* Mn₂TiRh₃PdIn(1 1 0) surface (space group Pmn2₁): ML-RPBE DFT (RPBE) adsorption energy for O* -0.66 eV
* Sr₃LaYS₆ (space group P1̄): ML-r²SCAN and r²SCAN+rVV10 high-frequency dielectric constant 4.92